Estimates, from a fitted model

# ML-estimated Debye temperature θ_D [kelvins]; ML-estimated bulk modulus [GPa]; ML-estimated enthalpy of formation [eV/atom]; ML-estimated thermal conductivity [W/(cm K)]
VH4O3F: 469 38.4 -1.69 0.0332
Ca2V2Sb2OCl2: 243 53 -1.70 0.0176
Lu2Te3 (lutetium sesquitelluride): 184 39.4 -1.47 0.0187
HO3SN: 270 13.4 -0.80 0.0196
LaIn2Rh3 (No. 191): 312 130 -0.64 0.221
CaGeO: 386 73 -2.00 0.144
AlGeSe: 256 35.3 -0.68 0.115
LaPdMg: 210 59 -0.65 0.119